Machine-learning estimates, not calculations

[ML-estimated hybrid DFT (HSE06)] bixbyite In2O3 in Ia-3, Mg on In's site next to interstitial N (remark: shallow levels aren't counted): transition level above valence band (+1/0) = 1.9 eV
[estimated hybrid DFT (HSE06)] AlN, Ti–Te defect pair (Ti_Al–Te_N): binding energy (positive if they attract) (Te_N(+1) + Ti_Al(0) → Te_N–Ti_Al(+1)) = 0.67 eV
[ML-predicted hybrid DFT (HSE06)] monoclinic HfO2 in P21/c, Hf on O's site next to Mo on Hf's site: binding energy (positive if they attract) (between neutral defects) = 2.15 eV
[estimated hybrid DFT (HSE06)] diamond-cubic Ge in Fd-3m, interstitial Co next to interstitial Mn (remark: shallow levels aren't counted): transition level below conduction band (+2/+1) = 0.4 eV